Crystal & Symmetry & Functional & Absorption of a small sphere in water (400 to 700 nm) [μm²/μm³] \\
\hline
Zn$_6$MnGa$_5$ & Cmmm & ML-r²SCAN & 7.7 \\
Hf$_4$CrSi$_4$Ir & P$\bar{6}$m2 & ML-r²SCAN & 12 \\
Mn$_9$Nb$_2$Zr & R$\bar{3}$m & ML-r²SCAN & 12 \\
Sn$_3$RhY$_3$ & C2/m & ML-r²SCAN & 15 \\
Bi2InTe4 & R-3m & ML-r²SCAN & 8.3 \\
ZrTi2Ni6 & P-1 & ML-r²SCAN & 8.7 \\
CuNi$_2$Mo & I4/mmm & ML-r²SCAN & 8.3 \\
Pd$_4$Sc$_5$Si$_6$ & Immm & ML-r²SCAN & 13 \\